| Crystal | Space group | Functional | Result |
|---|---|---|---|
| Ca₂UNbO₆ (calcium uranium niobium oxide) | P2₁/c | ML-r2SCAN shifted to the HSE06 gap | long-wavelength index of refraction 2.44 |
| NaMg₂VF₈ (sodium magnesium vanadium fluoride) | Cmmm | ML-r2SCAN+U | energy separation to the next conduction band of the same spin 1.84 eV |
| Fm-3m La(100) grown on Fd-3m LaMg₂(100) | - | ML-r2SCAN+rVV10 | shortest film–substrate distance 3.25 Å |
| Li4SrP2 | R-3m | ML-r²SCAN | largest phonon frequency in the Brillouin zone 483 cm^-1 |